BaAlVS3 in Cmcm | ML-r2SCAN | atomisation energy per atom: 4.72 eV atom⁻¹